# Approximate values from a learned model

Calculations on NaCoHP2O7 (P1) with ML-r²SCAN+U shifted to the HSE06 gap yield a refractive index at 589 nm of 1.6.
Calculations on magnesium indium selenide (I-42m) with ML-r²SCAN+rVV10 shifted to the HSE06 gap yield a refractive index at 589 nm of 2.7.
With ML-r²SCAN+rVV10 shifted to the HSE06 gap, we obtain for Si7H16N6O3 (P-1) a refractive index at 589 nm of 1.6.
Calculations on Zr10H10BiN11 (Cmc21) with ML-r²SCAN shifted to the HSE06 gap+SOC yield a refractive index at 589 nm of 3.2.
Calculations on lithium scandium oxide (P21/c) with ML-r²SCAN shifted to the HSE06 gap yield a refractive index at 589 nm of 1.9.
Calculations on BaPbSe2 (C2/c) with ML-r²SCAN+rVV10 shifted to the HSE06 gap yield a refractive index at 589 nm of 3.1.
Calculations on Bi3Sc5O12 (P-62m) with ML-r²SCAN shifted to the HSE06 gap yield a refractive index at 589 nm of 2.3.
Calculations on SrCa6Fe2CuGe2O12 (C2/c) with ML-r²SCAN+U shifted to the HSE06 gap yield a refractive index at 589 nm of 2.2.
Calculations on C9H14BrN (C2) with ML-r²SCAN+rVV10 shifted to the HSE06 gap yield a refractive index at 589 nm of 1.7.
With ML-r²SCAN shifted to the HSE06 gap, we obtain for Fr2KAgF6 (Fm-3m) a refractive index at 589 nm of 1.7.
Calculations on CaNi3(CO3)4 (R32) with ML-r²SCAN+U shifted to the HSE06 gap yield a refractive index at 589 nm of 1.8.
With ML-r²SCAN+rVV10 shifted to the HSE06 gap, we obtain for DyAl2PBr6 (P3) a refractive index at 589 nm of 2.0.
Calculations on YCu3I6 (Pmn21) with ML-r²SCAN+rVV10 shifted to the HSE06 gap yield a refractive index at 589 nm of 2.3.
Calculations on Na3Ca3GaAs4 (P63mc) with ML-r²SCAN+rVV10 shifted to the HSE06 gap yield a refractive index at 589 nm of 3.2.
Calculations on SbBO3 (R-3c) with ML-r²SCAN+U shifted to the HSE06 gap yield a refractive index at 589 nm of 2.2.
With ML-r²SCAN shifted to the HSE06 gap, we obtain for AgDyPtS3 (P212121) a refractive index at 589 nm of 3.3.